# Approximate values from a learned model for known or invented materials

ML-r2SCAN with HSE06 band edges run on SiGe(001)–V₃Sb interface (remark: this method failed a lab check) finished: n-type barrier height = 0.64 eV
ML-r2SCAN with HSE06 band edges run on diamond(111)–IrGe interface (remark: this method failed a lab check) finished: n-type barrier height = 4.55 eV
ML-r2SCAN with HSE06 band edges run on Ti2Ga on β-Ga2O3(010) (remark: this method failed a lab check) finished: n-type barrier height = 0.13 eV
ML-r2SCAN with HSE06 band edges run on Ir2P on 4H-SiC(000-1) (remark: this method failed a lab check) finished: n-type barrier height = 1.12 eV
ML-r2SCAN with HSE06 band edges run on F-terminated diamond(111)–Sc₅Si₃ interface (remark: this method failed a lab check) finished: n-type barrier height = 0.47 eV
ML-r2SCAN with HSE06 band edges run on PdTe on Si(001) (remark: this method failed a lab check) finished: n-type barrier height = 0.62 eV
ML-r2SCAN with HSE06 band edges run on ZnO(0001̄)–Ta interface (remark: this method failed a lab check) finished: n-type barrier height = 0.03 eV
ML-r2SCAN with HSE06 band edges run on GdB6 on AlGaN2(0001) (remark: this method failed a lab check; 4f levels left out) finished: n-type barrier height = 0.60 eV